Approximate values from a learned model for real and hypothetical materials.

Q: What does an ML model of the study of adsorption in HSE06 (starting from r2SCAN's structures) give for the (110) surface of CrMnAs [#216]?
A: The HSE06-calculated fluorine adsorption energy ΔE_F is -1.3 eV.

Q: What does ML-RPBE give for the (100) surface of Y₃RhSe₂ [#71]?
A: The Cl adsorption energy (RPBE) is -2.3 eV.

Task: estimate the ML-r²SCAN result for the (11-1) surface of Mg₂Hf₅N₈ [#12].
Answer: DFT-r2SCAN OOH adsorption energy 3.2 eV

Q: What does an ML model of the study of adsorption in HSE06+D4 (starting from r2SCAN's structures) give for the (010) surface of Nd₂Cd₃ [#64]?
A: The HSE06-D4 adsorption energy of OH is -2.1 eV.

Q: What does an ML model of the study of adsorption in HSE06 (starting from r2SCAN's structures) give for the (103) surface of TiV₂C₃ [#139]?
A: The adsorption energy E_ads of CO calculated with the HSE06 hybrid functional is -0.9 eV.

Task: estimate the ML-RPBE result for the (101) surface of PtAu3Al8 [P2/m].
Answer: RPBE adsorption energy of CO -0.5 eV

Q: What does ML-RPBE give for the (0001) surface of K₂Ag₇ [#166]?
A: The N adsorption energy (RPBE) is 1.8 eV.

Q: What does ML-RPBE give for the (0001) surface of SrCa₂N₂ [#164]?
A: The H adsorption energy (RPBE) is -0.5 eV.

Q: What does ML-RPBE give for the (10-12) surface of SrCaSn [#194]?
A: The N adsorption energy (RPBE) is -0.2 eV.

Q: What does ML-r²SCAN give for the (131) surface of TiMo₂C₂ [#15]?
A: The adsorption energy E_ads of O at the r2SCAN level is -2.0 eV.

Q: What does an ML model of the study of adsorption in HSE06+D4 (starting from r2SCAN's structures) give for the (105) surface of ScY₄C₅ [#71]?
A: The hydrogen adsorption energy E_ads at the HSE06-D4 level is -1.4 eV.

Task: estimate the ML model of the study of adsorption in HSE06 (starting from r2SCAN's structures) result for the (0001) surface of La₂Hf₂SiO₉ [#166].
Answer: adsorption energy E_ads of OH calculated with the HSE06 hybrid functional 2.1 eV

Task: estimate the ML model of the study of adsorption in HSE06 (starting from r2SCAN's structures) result for the (101) surface of Ba₂GeS₄ [#121].
Answer: adsorption energy E_ads of H₂O calculated with the HSE06 hybrid functional -0.7 eV

Q: What does an ML model of the study of adsorption in HSE06+D4 (starting from r2SCAN's structures) give for the (10-11) surface of N₃O₈ [#148]?
A: The hydrogen adsorption energy E_ads at the HSE06-D4 level is -0.8 eV.

Task: estimate the ML-r²SCAN result for the (332) surface of La₅Sn₃ [#140].
Answer: adsorption energy E_ads of H at the r2SCAN level -1.1 eV

Task: estimate the ML model of the study of adsorption in HSE06+D4 (starting from r2SCAN's structures) result for the (010) surface of Be₂CP [#63].
Answer: oxygen adsorption energy E_ads at the HSE06-D4 level 0.2 eV